Formula & Symmetry & Case & Method & Remark & Ionization energy [eV] \\
\hline
(010) CdNiPdF6 surface & No. 26 & from the bulk band edges & ML-r²SCAN+U & - & 7.45 \\
Lu8Si3Hg4GeO24 & Pc & (100) surface, from the bulk band edges & ML-r²SCAN & - & 6.37 \\
Mn2O3 (manganese(III) oxide) & No. 15 & (11-2) face, from the bulk band edges & ML-r²SCAN & - & 5.87 \\
MgGeP2 & I-42d & (001) surface, from the bulk band edges & ML-r²SCAN & - & 5.66 \\
(201) La10O19 surface & No. 86 & from the bulk band edges & ML-HSE & - & 5.75 \\
(110) La3GaCrS7 surface & No. 31 & from the bulk band edges & ML-HSE & - & 4.94 \\
(311) LaOS surface & No. 64 & from the bulk band edges & ML-r²SCAN & - & 4.35 \\
(001) Cs3GaF6 surface & No. 14 & from the bulk band edges & ML-r²SCAN & - & 6.68 \\
CdIrF6 & R-3 & (10-11) surface, from the bulk band edges & ML-r²SCAN & - & 7.18 \\
(31-1) MgN surface & No. 12 & from the bulk band edges & ML-r²SCAN & - & 3.55 \\
(10-1) CaThSi2O7 surface & No. 5 & from the bulk band edges & ML-r²SCAN & - & 7.56 \\
ZnTa2O6 & Pbcn & (010) surface, from the bulk band edges & ML-r²SCAN & - & 8.15 \\
(10-11) Sb4As2Se9 surface & No. 155 & from the bulk band edges & ML-HSE & - & 5.35 \\
ZnSiO3 (zinc metasilicate) & No. 148 & (0001) face, from the bulk band edges & ML-HSE & - & 6.99 \\
(231) Ba4CaO5 surface & No. 87 & from the bulk band edges & ML-r²SCAN & - & 3.18 \\
(10-1) CaNd2TiO6 surface & No. 14 & from the bulk band edges & ML-r²SCAN & 4f levels left out & 5.88 \\
(010) SrCa2MoO6 surface & No. 2 & from the bulk band edges & ML-r²SCAN & - & 5.90 \\
LiAlGe2P4 & I-4 & (110) surface, from the bulk band edges & ML-r²SCAN & - & 5.49 \\
MgZn3Se4 & P-43m & (210) surface, from the bulk band edges & ML-HSE & - & 6.41 \\
NaCrO2 (sodium chromite) & No. 166 & (10-17) face, from the bulk band edges & ML-r²SCAN+rVV10 & - & 3.94 \\
(011) Rb4V2S6·4H2O surface & No. 14 & from the bulk band edges & ML-r²SCAN & - & 4.25 \\
(010) Rb2NaCo(CN)6 surface & No. 14 & from the bulk band edges & ML-HSE & - & 9.04 \\
BMoIrO6 & P21/m & (010) surface, from the bulk band edges & ML-HSE & - & 7.03 \\
(001) ThZr5Ge2O16 surface & No. 111 & from the bulk band edges & ML-r²SCAN & - & 7.94 \\